Please note that all values here are machine-learned estimates of the indicated method's results, not actual calculations or measurements. Some random noise has been added.

Method: estimated r2SCAN; property: best-site segregation energy (interface minus semiconductor interior); structure: the C_i defect at the interface that Ge(001) forms with Hf2Si (remark: an idealized interface); value: -4.63 eV.
The estimated r2SCAN value of the energy of segregation (dopant at the optimal interface site minus dopant in the semiconductor) for an interface between NiGe and Si(111) containing the Mg-on-Si substitution (remark: an idealized interface) is -2.1 eV.
The short answer is that the estimated r2SCAN interfacial segregation energy (energy at the preferred interface site, taking the semiconductor interior as zero) for the Ru interstitial at the plane of contact between Yb and Ge(111) (remark: an idealized interface) is -2.41 eV.
With the estimated r2SCAN functional, the interface segregation energy (referenced to the dopant inside the semiconductor, negative if the best interface site attracts it) for the Ag_i defect in the interfacial region of Mo/Ge(001) (remark: an idealized interface) works out to about -2.2 eV.
The entry for Sb on a host lattice site at the Ge(001) face beneath a layer of LaSi (remark: an idealized interface) records the estimated r2SCAN interfacial dopant segregation energy as -1.9 eV.
This section concerns the W/Si(110) heterointerface hosting interstitial C (remark: an idealized interface), whose segregation energy (negative when the best interface site is more stable than a site inside the semiconductor) in estimated r2SCAN is about -2.3 eV.
